Approximate values: calculated results with some random noise added.

According to approximate r²SCAN, the shift of the VBO and CBO (In₀.₂₅Ga₀.₇₅N − GaN) for boron sitting on gallium or indium sites where the In₀.₂₅Ga₀.₇₅N layer meets the underlying GaN(0001) (2D concentration of 0.71×10¹⁴ atoms per cm²) equals about 0.09 eV.
For S replacing Si in the amorphous layer at the Ti₀.₅₀Si₀.₅₀/Si interface (site 12, 7-fold Ti coordination, sample 13), the approximate HSE06 + SOC electron SBH shift is about 0.13 eV.
The segregation energy from bulk Ge obtained with approximate r²SCAN for interstitial Li at the Ge/Si(001) interface (2D concentration of 0.84×10¹⁴ atoms per cm²) is -0.13 eV.
Within the approximate r2SCAN+rVV10 approximation, the work of separation per unit area for palladium silicide (0001) deposited on rhombohedral molybdenum disulfide (0001) (remark: this method failed a lab check: work of separation) takes the value 0.80 J/m^2.
The short answer is that the approximate r²SCAN interfacial segregation energy relative to bulk Si₀.₇₅Ge₀.₂₅ for B in place of Ge or Si at the interface of Si on Si0.75Ge0.25(001) (1.66×10¹⁴ per cm²) (remark: the alloy is an ordered stand-in) is 0.1 eV.
The electron SBH shift obtained with approximate HSE06 + SOC for Se for Si in the film (site 2, with 5 Ti and 2 Si as neighbours) at a contact of amorphous Ti0.50Si0.50 on Si, wide sample 4 is about -0.15 eV.
With approximate r²SCAN, the unrelaxed work of separation for a crystalline Ru₃W gate electrode on a-ZrO₂, with 4.5 O/nm² at the interface (remark: a learned potential made the glass) is about 2.27 J/m^2.
The approximate r²SCAN functional places the (1-/0) charge transition level above the VBM for the complex formed by interstitial silicon and substitutional germanium in Si (silicon) at about 0.5 eV.
For a system consisting of the Al₀.₅Ga₀.₅As/GaAs(001) interface, the approximate r²SCAN band offset VBM(Al₀.₅Ga₀.₅As) − VBM(GaAs) is about -0.4 eV.
The approximate r²SCAN prediction for the impurity-vacancy binding energy (positive for attraction) of v_Ti-mediated Au_Ti diffusion in hcp titanium is about 0.14 eV.
The entry for interstitial O in alpha-Al2O3 (R-3c) (remark: the host may rearrange around O_i(+2)) records the approximate HSE06 (1+/2+) charge transition level above the VBM as about 0.4 eV.
With exchange and correlation described by approximate HSE06, the (2-/1-) charge transition level below the CBM for a missing aluminum atom in AlN (aluminum nitride) (remark: v_Al can rearrange into a lower defect) is about 3.15 eV.
For the junction between GaAs₁₋ₓPₓ (x = 0.625) and aluminum phosphide, (110) orientation, at the in-plane lattice constant of Al₀.₅₆₂₅Ga₀.₄₃₇₅As, we find the approximate HSE06 + SOC band offset CBM(second layer) − CBM(first layer) to be -0.38 eV.
Within approximate r²SCAN, the (3-/1-) charge transition level above the VBM for the complex formed by strontium replacing hafnium and scandium replacing hafnium in monoclinic HfZrO₄ (HZO) (Pc, monoclinic, alloy in an ordered configuration) comes to 1.17 eV.
Approximate HSE06 relative solute energy in bulk Si₀.₇₅Ge₀.₂₅ (solute in bulk Si taken as zero) for tellurium occupying Ge or Si lattice sites at the interface of Si₀.₇₅Ge₀.₂₅ on (001)-oriented silicon (2D concentration of 1.69×10¹⁴ atoms per cm²) (remark: the alloy is an ordered stand-in): -0.10 eV.
Approximate HSE06 puts the binding energy of the complex (energy cost of separating the pair) for (Ag_Cd-As_Te)²⁻ from Ag_Cd¹⁻ + As_Te¹⁻ for Ag on Cd's site next to As on Te's site in zinc-blende CdTe (F-43m) at -0.4 eV.
Approximate r2SCAN+rVV10 with HSE06 band edges | magnesium fluoride (110) on silicon (110) | band offset CBM(film) − CBM(substrate) | about 2.64 eV
Going by approximate r²SCAN, the impurity energy on the Ga sublattice in the fourth atomic plane of GaAs, referenced to the principal interfacial site for Sc in place of Al or Ga at the interface of Al0.5Ga0.5As on GaAs(001) (1.56×10¹⁴ per cm²) should be 0.10 eV.
